* K2ZrSe3 [Cmcm]: ML-r2SCAN+rVV10 distance to the next conduction band 0.71 eV
* Li3YSb2 [P-3m1]: ML-r2SCAN meta-GGA distance to the next conduction band 1.59 eV
* NaH2P3O9 [P-1]: ML-r2SCAN meta-GGA distance to the next conduction band 1.55 eV
* rhombohedral Bi$_2$Se$_2$S [No. 160]: ML-r2SCAN+rVV10 distance to the next conduction band 0.88 eV
* monoclinic K$_3$Er$_2$SbTe$_6$ [No. 12]: ML-r2SCAN+rVV10 distance to the next conduction band 0.16 eV
* orthorhombic KSbOSe [No. 35]: ML-r2SCAN+rVV10 distance to the next conduction band 0.51 eV
* triclinic Mo$_{10}$H$_7$F$_3$Te$_2$O$_2$S [No. 2]: ML-r2SCAN+rVV10 distance to the next conduction band 0.16 eV
* triclinic C$_{10}$H$_{12}$O$_{14}$Sc$_2$ [No. 2]: ML-r2SCAN+rVV10 distance to the next conduction band 0.14 eV
* cubic Ba$_2$CaRhO$_6$ [No. 225]: ML-r2SCAN meta-GGA distance to the next conduction band 1.12 eV
* monoclinic Si$_{15}$O$_8$N$_{14}$ [No. 7]: ML-r2SCAN meta-GGA distance to the next conduction band 0.42 eV
* orthorhombic KCa$_2$Br$_5$ [No. 71]: ML-r2SCAN+rVV10 distance to the next conduction band 0.38 eV
* monoclinic InBSe$_3$ [No. 14]: ML-r2SCAN+rVV10 distance to the next conduction band 0.13 eV
* monoclinic CaLu$_2$F$_8$ [No. 12]: ML-r2SCAN meta-GGA distance to the next conduction band 0.98 eV
* AgMgLaS3 [Cmcm]: ML-r2SCAN meta-GGA distance to the next conduction band 0.18 eV
* orthorhombic RuSbAs [No. 31]: ML-r2SCAN meta-GGA distance to the next conduction band 0.30 eV
* tetragonal RbBr$_2$ [No. 139]: ML-r2SCAN+rVV10 distance to the next conduction band 3.03 eV
* trigonal Sn$_2$SrF$_6$ [No. 162]: ML-r2SCAN+rVV10 distance to the next conduction band 1.20 eV
* ZnGe2P2 [C2]: ML-r2SCAN+rVV10 distance to the next conduction band 0.30 eV
* monoclinic SnAsF$_5$ [No. 14]: ML-r2SCAN meta-GGA distance to the next conduction band 0.04 eV
* monoclinic RhP$_3$O$_9$ [No. 9]: ML-r2SCAN meta-GGA distance to the next conduction band 0.01 eV
* BaCaSi [Pnma]: ML-r2SCAN meta-GGA distance to the next conduction band 0.39 eV
* monoclinic Rb$_2$La$_2$ZrS$_6$ [No. 12]: ML-r2SCAN+rVV10 distance to the next conduction band 0.19 eV
* orthorhombic BiRhBr$_6$ [No. 43]: ML-r2SCAN meta-GGA distance to the next conduction band 0.07 eV
* monoclinic Rb$_6$Sn$_3$Po$_2$TeSe$_4$S$_2$ [No. 6]: ML-r2SCAN+rVV10 distance to the next conduction band 0.44 eV
* monoclinic Cs$_4$PbO$_4$ [No. 14]: ML-r2SCAN meta-GGA distance to the next conduction band 0.44 eV
* monoclinic AgScSe$_4$ [No. 13]: ML-r2SCAN meta-GGA distance to the next conduction band 0.19 eV
* CsIrCl4 [C2/m]: ML-r2SCAN+rVV10 distance to the next conduction band 0.44 eV
* cubic Rb$_2$ZrCl$_6$ (rubidium hexachlorozirconate) [No. 225]: ML-r2SCAN+rVV10 distance to the next conduction band 0.01 eV
* tetragonal FrRbNb$_6$O$_{16}$ [No. 142]: ML-r2SCAN meta-GGA distance to the next conduction band 0.02 eV
* monoclinic OsTe$_8$Cl$_2$ [No. 15]: ML-r2SCAN+rVV10 distance to the next conduction band 0.16 eV
* monoclinic K$_3$Na$_3$In$_2$Bi$_4$S$_{12}$ [No. 12]: ML-r2SCAN meta-GGA distance to the next conduction band 0.34 eV
* rhombohedral LaYCl$_2$O$_2$ [No. 148]: ML-r2SCAN meta-GGA distance to the next conduction band 0.04 eV